Estimates from a network trained on simulations for materials that may not exist

Within ML-r2SCAN+rVV10, the VSe2/1L h-BN contact is found to have an unrelaxed work of adhesion of 0.28 J m-2.